# Approximate values from a learned model for known or invented materials (not simulated directly)

Q: What does ML-DFT-r2SCAN give for cubic SrPu3Ru (Pm-3m, cubic)?
A: The visible transmittance T_vis at a film thickness of 10 nm is 24.7 %.

Task: estimate the ML-DFT-r2SCAN result for ZnY2O4 (Fd-3m).
Answer: polaronic binding energy of a hole 282 meV